Task: estimate the ML-r2SCAN with HSE06 band edges result for P vacancy in Ca3InP3 (space group Pnma) (in the growth that favours it most) (remark: further charges may be stable).
Answer: ΔHf (EF = E_VBM + Eg/2) 0.96 eV

Task: estimate the ML model of the study of a defect (r2SCAN, against HSE06's band edges) result for interstitial H in Cu2CdGeSeS3 (space group Cm) (remark: further charges may be stable).
Answer: defect formation energy (DFE) with EF at the center of the band gap, under defect-favoring growth conditions 1.57 eV

Q: What does ML-r2SCAN with HSE06 band edges give for a C substitutional on O in Pb4SnTi3O12 (space group No. 107) (growth conditions giving the lowest defect formation energy) (remark: further charges may be stable)?
A: The ΔHf (EF = E_VBM + Eg/2) is 4.30 eV.

Task: estimate the ML-r2SCAN with HSE06 band edges result for Cl on S's site in Ag2InBS4 (space group I-4) (in the growth that favours it most) (remark: further charges may be stable).
Answer: ΔHf (EF = E_VBM + Eg/2) 0.97 eV

Task: estimate the ML-r2SCAN with HSE06 band edges result for N on O's site in SrPtAs2O5 (space group Pmmn) (in the growth that favours it most) (remark: further charges may be stable).
Answer: ΔHf (EF = E_VBM + Eg/2) 2.63 eV

Task: estimate the ML model of the study of a defect (r2SCAN+rVV10, against HSE06's band edges, with one trapped carrier's self-interaction removed) result for a Be substitutional on Al in AgAlSeS (space group No. 33) (remark: further charges may be stable).
Answer: defect formation energy (DFE) with EF at the center of the band gap, under defect-favoring growth conditions 0.28 eV

Task: estimate the ML model of the study of a defect (r2SCAN, against HSE06's band edges) result for N on O's site in MgZnO2 (space group P3m1) (remark: further charges may be stable).
Answer: defect formation energy (DFE) with EF at the center of the band gap, under defect-favoring growth conditions 2.65 eV

Task: estimate the ML-r2SCAN with HSE06 band edges result for Pt on V's site in LaV3O9 (space group P21/m) (in the growth that favours it most) (remark: further charges may be stable).
Answer: ΔHf (EF = E_VBM + Eg/2) 2.67 eV

Task: estimate the ML-r2SCAN with HSE06 band edges result for As vacancy in ScPtAs (space group F-43m) (in the growth that favours it most) (remark: further charges may be stable).
Answer: ΔHf (EF = E_VBM + Eg/2) 3.03 eV

Q: What does an ML model of the study of a defect (r2SCAN, against HSE06's band edges, with one trapped carrier's self-interaction removed) give for K on Ba's site in Ba4Pb2Ga3Ta3O18 (space group Imm2) (remark: further charges may be stable)?
A: The defect formation energy (DFE) with EF at the center of the band gap, under defect-favoring growth conditions is -0.48 eV.

Task: estimate the ML-r2SCAN+rVV10 with HSE06 band edges result for Mg on Se's site in MgHgSe2 (space group I-42d) (in the growth that favours it most) (remark: further charges may be stable).
Answer: ΔHf (EF = E_VBM + Eg/2) 2.07 eV

Q: What does ML-r2SCAN with HSE06 band edges give for Li on Ca's site in CaZnSeS (space group P3m1) (in the growth that favours it most) (remark: further charges may be stable)?
A: The ΔHf (EF = E_VBM + Eg/2) is -0.05 eV.

Task: estimate the ML model of the study of a defect (r2SCAN, against HSE06's band edges) result for a native P interstitial in NiSbO(PO4) (space group No. 15) (remark: further charges may be stable).
Answer: defect formation energy (DFE) with EF at the center of the band gap, under defect-favoring growth conditions 6.08 eV

Q: What does ML-r2SCAN+rVV10 with HSE06 band edges give for a N substitutional on Te in CsHoZnTe3 (space group No. 63) (growth conditions giving the lowest defect formation energy) (remark: further charges may be stable)?
A: The ΔHf (EF = E_VBM + Eg/2) is 1.32 eV.

Q: What does ML-r2SCAN+rVV10 with HSE06 band edges give for a vacancy on the Sb sublattice in ZnSnSbP (space group No. 9) (growth conditions giving the lowest defect formation energy) (remark: further charges may be stable)?
A: The ΔHf (EF = E_VBM + Eg/2) is 1.36 eV.

Task: estimate the ML model of the study of a defect (r2SCAN, against HSE06's band edges) result for an interstitial H atom in Sr3CaCdO5 (space group No. 4) (remark: further charges may be stable).
Answer: defect formation energy (DFE) with EF at the center of the band gap, under defect-favoring growth conditions 0.47 eV